Sc3ZrTe2 (space group No. 71) | ML-r²SCAN+rVV10 | upper limit of the phonon spectrum 253 cm⁻¹
CsBaCaH3S (space group I4mm) | ML-r²SCAN+rVV10 | upper limit of the phonon spectrum 1014 cm⁻¹
HgBeS2 (space group No. 122) | ML-r²SCAN | upper limit of the phonon spectrum 578 cm⁻¹
Si4C3N (space group No. 166) | ML-r²SCAN | upper limit of the phonon spectrum 1010 cm⁻¹
LaNbS4 (space group No. 141) | ML-r²SCAN | upper limit of the phonon spectrum 475 cm⁻¹
Ca2ZnHg3Te6 (space group C2/m) | ML-r²SCAN+rVV10 | upper limit of the phonon spectrum 219 cm⁻¹
KLi6(BO3)2F (space group No. 62) | ML-r²SCAN | upper limit of the phonon spectrum 1389 cm⁻¹
aluminium metaborate (space group No. 29) | ML-r²SCAN | upper limit of the phonon spectrum 1452 cm⁻¹
RbHfTeIO9 (space group No. 25) | ML-r²SCAN | upper limit of the phonon spectrum 915 cm⁻¹
HfIr2Pb3O12 (space group No. 190) | ML-r²SCAN | upper limit of the phonon spectrum 761 cm⁻¹
tantalum(V) fluoride (space group No. 62) | ML-r²SCAN+rVV10 | upper limit of the phonon spectrum 787 cm⁻¹
SrGeTe3 (space group No. 64) | ML-r²SCAN+rVV10 | upper limit of the phonon spectrum 236 cm⁻¹